Neural-network predictions (not first-principles results):

With ML-r²SCAN+rVV10, we obtain for 22B₂O₃–41.5TeO₂–36.6SiO₂ glass (mol%) (remark: a learned potential made the glass) a density of 3.58 g/cm³.
With ML-r²SCAN+rVV10, we obtain for 62.1ZnO–22.8In₂O₃–15.2Ga₂O₃ glass (mol%) (remark: a learned potential made the glass) a density of 5.99 g/cm³.
Calculations on As₃₆Ge₃₀Se₃₄ glass with ML-r²SCAN+rVV10 (remark: a learned potential made the glass) yield a density of 4.68 g/cm³.
With ML-r²SCAN+rVV10, we obtain for amorphous W83Zr17 oxynitride with 45% N (remark: a learned potential made the glass) a density of 7.56 g/cm³.
Calculations on amorphous Ta43Sc30Hf24Si3 oxide with ML-r²SCAN+rVV10 (remark: a learned potential made the glass) yield a density of 7.16 g/cm³.
Calculations on Ga₃₂Ge₈Se₅₆Te₄ glass with ML-r²SCAN+rVV10 (remark: a learned potential made the glass) yield a density of 4.75 g/cm³.
Calculations on 71HfO₂–29Al₂O₃ glass (mol%) with ML-r²SCAN+rVV10 (remark: a learned potential made the glass) yield a density of 7.20 g/cm³.
With ML-r²SCAN+rVV10, we obtain for 43SiO₂–40.7TeO₂–16.3In₂O₃ glass (mol%) (remark: a learned potential made the glass) a density of 4.67 g/cm³.
With ML-r²SCAN+rVV10, we obtain for amorphous Ge62Mg32La6 oxide (remark: a learned potential made the glass) a density of 4.27 g/cm³.
With ML-r²SCAN, we obtain for glassy Zr₆₈Ca₃₂ (remark: a learned potential made the glass) a density of 4.29 g/cm³.
With ML-r²SCAN+rVV10, we obtain for amorphous Hf35Si32B33 oxide (remark: a learned potential made the glass) a density of 4.64 g/cm³.
Calculations on amorphous Bi54Zr46 oxide with ML-r²SCAN+rVV10 (remark: a learned potential made the glass) yield a density of 7.19 g/cm³.
With ML-r²SCAN+rVV10, we obtain for Zr₄₅Ge₅₅ glass (remark: a learned potential made the glass) a density of 6.56 g/cm³.
With ML-r²SCAN+rVV10, we obtain for 55SiO₂–29HfO₂–16ZrO₂ glass (mol%) (remark: a learned potential made the glass) a density of 4.59 g/cm³.
With ML-r²SCAN, we obtain for glassy Fe₇₉P₁₂Nb₉ (remark: a learned potential made the glass) a density of 7.47 g/cm³.
Calculations on 31.9Al₂O₃–51.1ZrO₂–9.9Y₂O₃–7.1WO₃ glass (mol%) with ML-r²SCAN+rVV10 (remark: a learned potential made the glass) yield a density of 4.72 g/cm³.
With ML-r²SCAN+rVV10, we obtain for amorphous Si21S30Se49 (remark: a learned potential made the glass) a density of 2.98 g/cm³.
With ML-r²SCAN+rVV10, we obtain for amorphous Ge33In9S58 (remark: a learned potential made the glass) a density of 3.56 g/cm³.
With ML-r²SCAN+rVV10, we obtain for 71.2HfO₂–7.3P₂O₅–15.8ZrO₂–5.6La₂O₃ glass (mol%) (remark: a learned potential made the glass) a density of 7.55 g/cm³.
Calculations on amorphous Sn63Zr20Zn9Lu8 oxide with ML-r²SCAN+rVV10 (remark: a learned potential made the glass) yield a density of 6.53 g/cm³.
Calculations on amorphous Ga57Zn14Se29 with ML-r²SCAN+rVV10 (remark: a learned potential made the glass) yield a density of 5.22 g/cm³.
With ML-r²SCAN+rVV10, we obtain for 54.7SrO–16.3Al₂O₃–29.1SiO₂ glass (mol%) (remark: a learned potential made the glass) a density of 3.63 g/cm³.
Calculations on 65.2HfO₂–27.8SiO₂–7La₂O₃ glass (mol%) with ML-r²SCAN+rVV10 (remark: a learned potential made the glass) yield a density of 7.15 g/cm³.
With ML-r²SCAN+rVV10, we obtain for 33.1Al₂O₃–24.4Nb₂O₅–42.5TeO₂ glass (mol%) (remark: a learned potential made the glass) a density of 4.36 g/cm³.